Estimated by a model fitted to DFT

According to ML-r²SCAN+rVV10, Pm-3m NdHg(111) on Pnma GdAlO3(110) (remark: this method failed a lab check: work of separation) has an ideal work of separation (W_sep) of 1.89 J/m².
According to ML-r²SCAN+rVV10, Cu₂ZnGeS₄(110) on a SrNb₂O₆(010) substrate has an ideal work of separation (W_sep) of 0.42 J/m².
According to ML-r²SCAN+rVV10, GdSb(100) on a V₃Ge(100) substrate has an ideal work of separation (W_sep) of 2.38 J/m².
According to ML-r²SCAN+rVV10, NbAs₂(101̄) on a Ba₂ZrS₄(001) substrate (remark: this method failed a lab check: work of separation) has an ideal work of separation (W_sep) of 0.56 J/m².
According to ML-r²SCAN+rVV10, YbHg(100) on an YGe₃(021) substrate has an ideal work of separation (W_sep) of 2.32 J/m².
At the ML-r²SCAN+rVV10 level, Li₃TaO₄(001) on a KAuO₂(010) substrate shows an ideal work of separation (W_sep) of 0.28 J/m².
At the ML-r²SCAN+rVV10 level, Pt₃Ge₂(100) on a ZrPtGe(001) substrate shows an ideal work of separation (W_sep) of 3.35 J/m².
According to ML-r²SCAN+rVV10, Au(001) deposited on bixbyite-structured Y₂O₃(110) (remark: this method failed a lab check: a work of adhesion's change between two substrates) has a separation work of 1.05 J/m².
At the ML-r²SCAN+rVV10 level, Cu₃Au(111) on a BaSi₂O₅(100) substrate (remark: this method failed a lab check: work of separation) shows an ideal work of separation (W_sep) of 0.37 J/m².
At the ML-r²SCAN+rVV10 level, PdCoO₂(0001) on a ScAlO₃(100) substrate (remark: this method failed a lab check: work of separation) shows an ideal work of separation (W_sep) of 2.44 J/m².
At the ML-r²SCAN+rVV10 level, TmIn₃(100) on a TiRu(110) substrate shows an ideal work of separation (W_sep) of 3.1 J/m².
At the ML-r²SCAN+rVV10 level, SrPd₂(100) on a Cu(110) substrate shows an ideal work of separation (W_sep) of 2.41 J/m².
According to ML-r²SCAN+rVV10, MoC(101̄0) on a LaRu₂(110) substrate has an ideal work of separation (W_sep) of 4.56 J/m².
At the ML-r²SCAN+rVV10 level, TiSi₂(001) (Fddd) on a K₂Te(111) substrate (remark: this method failed a lab check: work of separation) shows an ideal work of separation (W_sep) of 0.38 J/m².
According to ML-r²SCAN+rVV10, SrMoO₄(112) on a SrH₂(100) substrate has an ideal work of separation (W_sep) of 0.99 J/m².
At the ML-r²SCAN+rVV10 level, Zn(0001) deposited on Ti-terminated 211 MAX-structured Ti₂SC(0001) (remark: this method has passed no lab check, and failed one on pairs that react) shows a separation work of 3.33 J/m².
According to ML-r²SCAN+rVV10, HfB₂(0001) on a rhombohedral Al₂O₃(0001) substrate (remark: this method failed a lab check: work of separation) has an ideal work of separation (W_sep) of 1.84 J/m².
According to ML-r²SCAN+rVV10, RbTmO₂(101̄1) on a SrMg₂Sb₂(0001) substrate has an ideal work of separation (W_sep) of 0.65 J/m².
At the ML-r²SCAN+rVV10 level, Co₂Si(100) on a Ba₂HfS₄(001) substrate (remark: this method failed a lab check: work of separation) shows an ideal work of separation (W_sep) of 1.92 J/m².
At the ML-r²SCAN+rVV10 level, Tl(101̄1) on a CrB₄(001) substrate shows an ideal work of separation (W_sep) of 1.6 J/m².
According to ML-r²SCAN+rVV10, BaH₂(001) on a KMgF₃(100) substrate has an ideal work of separation (W_sep) of 0.79 J/m².
At the ML-r²SCAN+rVV10 level, Fe(110) on a BaSrTi₂O₆(100) [perovskite (110)] substrate (remark: this method failed a lab check: work of separation) shows an ideal work of separation (W_sep) of 1.59 J/m².
At the ML-r²SCAN+rVV10 level, Sn(100) on GeO2(110) (rutile structure) (remark: this method failed a lab check: a work of adhesion's change between two substrates) shows a separation work of 0.74 J/m².
According to ML-r²SCAN+rVV10, Pt₃Si(110) on an AlP(110) substrate (remark: this method failed a lab check: work of separation) has an ideal work of separation (W_sep) of 2.18 J/m².
At the ML-r²SCAN+rVV10 level, WSi₂(001) on a Sc₂C(011̄1) substrate shows an ideal work of separation (W_sep) of 3.96 J/m².
At the ML-r²SCAN+rVV10 level, NbIr₃(111) on a Cr₂O₃(011̄2) substrate (remark: this method failed a lab check: work of separation) shows an ideal work of separation (W_sep) of 2.62 J/m².
According to ML-r²SCAN+rVV10, CuAu(001) on a LiTa₃O₈(110) substrate (remark: this method failed a lab check: work of separation) has an ideal work of separation (W_sep) of 0.91 J/m².
According to ML-r²SCAN+rVV10, Nb₂C(100) on a trigonal SiO₂(101̄0) substrate (remark: this method failed a lab check: work of separation) has an ideal work of separation (W_sep) of 3.18 J/m².
According to ML-r²SCAN+rVV10, Fe(100) on an Os(0001) substrate has an ideal work of separation (W_sep) of 5.03 J/m².
According to ML-r²SCAN+rVV10, Fd-3m LaRu2(110) on R-3 ZnSnF6(01-12) (remark: this method failed a lab check: work of separation) has an ideal work of separation (W_sep) of 2.29 J/m².
According to ML-r²SCAN+rVV10, YSi(010) on a HoRh(100) substrate has an ideal work of separation (W_sep) of 3.2 J/m².
At the ML-r²SCAN+rVV10 level, F-43m NbFeSb(100) on I4mm Pb2ZrTiO6(110) [perovskite (100)] shows an ideal work of separation (W_sep) of 1.76 J/m².